Estimates, from a fitted model

# ML-estimated κ_L [W m⁻¹ K⁻¹]; ML-estimated bulk modulus [GPa]; ML-estimated highest optical phonon frequency [cm⁻¹]; ML-estimated melting point T_m [K]; ML-estimated Hill shear modulus [GPa]
Pd0.995Rh0.005As2 | 12.3, 145, 270, 1200, 61
VSbPd | 3.90, 109, 230, 1300, 33.3
ScAuSb | 3.63, 87, 210, 1500, 37.6
Ga3PtSm (Cmcm) | 2.90, 103, 230, 1400, 42.2
CuFe0.75Ni0.25S2 | 5.9, 76, 370, 1200, 25.9
LaGe0.8Au0.2Sb2 | 1.15, 62, 200, 1300, 30.6
BaS0.8Se0.2 (Fm-3m) | 4.20, 45.6, 190, 2200, 25.9
CeCd0.56Mg0.14Sb2 | 1.20, 63, 200, 1500, 29.3
P0.94Sb0.06 | 8.0, 27.3, 500, 840, 22.8
Mn3Co (Im-3) | 16.7, 124, 300, 1500, 85
YbZn1.8Mg0.2Sb2 | 1.90, 51, 210, 1200, 22.6
BaCu4As10 | 2.34, 64, 260, 1100, 36.0
Ni50Mn27In13.42Ga9.58 | 6.1, 129, 250, 1400, 38.9
MgCoTa | 8.5, 137, 350, 1500, 56
AlSr3P3 | 1.87, 49.3, 390, 1700, 29.6
GeAs3SbO7 | 1.97, 29.7, 840, 840, 20.9
SnAs2Se4 | 0.76, 37.4, 240, 780, 21.5
OsSb2Se | 3.27, 89, 240, 1400, 41.4
Ta0.243Se0.567CoSb | 3.31, 116, 300, 1400, 69
LaAg0.9Au0.1Sb2 | 1.98, 71, 150, 1400, 33.5
Sr0.196Ca0.784Fe4Sb12.08 | 1.55, 88, 250, 1100, 51
Ba0.92Fe4Sb9.03O3.01 | 1.89, 80, 410, 1200, 46.1
GeBiTe3 | 0.73, 34.9, 250, 840, 15.2
GeTe3As | 0.78, 34.5, 290, 700, 15.9